Neural-network predictions for materials that may not exist (not simulated directly)

[ML-HSE06] Al9Sn4S17 in Pbam: estimated band gap = 0.86 eV
[ML-r2SCAN+U] ScTi4VN9 in R-3c (remark: without LO-TO splitting): highest zone-center phonon frequency = 893 cm⁻¹
[ML-HSE06+D3] BaWO4 in I4_1/a: estimated band gap = 6.49 eV
[ML-r2SCAN with HSE06 band edges] Gd2GeO5 in C2/c, Va_O (remark: further charges may be stable): transition level above valence band (+1/0) = 3.01 eV
[ML-r²SCAN] Sr2Pt in Pnma, (010) surface plane: work function = 2.58 eV
[an ML model of a dielectric-dependent hybrid with spin–orbit coupling] β-(In0.125Ga0.875)2O3/β-(In0.25Ga0.75)2O3 heterojunction on β-Al1.5In0.25Ga0.25O3(001) (remark: this method failed a lab check): electron barrier from the first layer into the second = -0.19 eV
[ML-HSE06 with spin-orbit coupling] Te2WS14 in P1: estimated band gap = 1.96 eV
[ML-r2SCAN+U] Ni5Ge4O13 in C2: hole mass = 8.9 m_e
[ML-HSE06 with spin–orbit coupling] SiGe (Ge fraction 0.125)/SiGe (Ge fraction 0.5) heterojunction on Si0.625Ge0.375(001) (remark: this method failed a lab check): electron barrier from the first layer into the second = 0.31 eV
[ML-r²SCAN] Sc5Ti4Mo5P4O2 in I4/m: plasma frequency = 2.57 eV
[ML-r²SCAN] Ti2AlN in R-3m, (0001) surface plane: work function = 4.58 eV
[ML-HSE06+D3] LaBi3Se6 in P21/m: estimated band gap = 1.46 eV